Surrogate-model predictions for materials that may not exist (not calculations)

1. P–N glass (72 at.% P and 28 at.% N, 2.198 g/cm3): ML-r2SCAN+rVV10 (remark: a learned potential made the glass) tensile modulus 82 GPa
2. Ni–Nb–B glass (23 at.% Ni, 11 at.% Nb and 66 at.% B): ML-r²SCAN (remark: a learned potential made the glass; the modulus is about 15% above a fully relaxed glass's) tensile modulus 228 GPa
3. Sb–Se–S glass (8 at.% Sb, 75 at.% Se and 17 at.% S): ML-r2SCAN+rVV10 (remark: a learned potential made the glass) tensile modulus 12 GPa
4. Ga–Sb–Te glass (57 at.% Ga, 14 at.% Sb and 29 at.% Te): ML-r2SCAN+rVV10 (remark: a learned potential made the glass) tensile modulus 48 GPa
5. Si-Ca-B-O-N glass (cation ratio Si:Ca:B = 60:29:11, N/(N+O) = 0.2): ML-r2SCAN+rVV10 (remark: a learned potential made the glass) tensile modulus 81 GPa
6. amorphous Y7Ge6Te57Se30: ML-r2SCAN+rVV10 (remark: a learned potential made the glass) tensile modulus 20 GPa
7. Sn–Ge–Si–Sb glass (12 at.% Sn, 24 at.% Ge, 47 at.% Si and 17 at.% Sb): ML-r2SCAN+rVV10 (remark: a learned potential made the glass) tensile modulus 71 GPa
8. amorphous Sn33Ge31Co21P15 oxide: ML-r2SCAN+rVV10 (remark: a learned potential made the glass) tensile modulus 78 GPa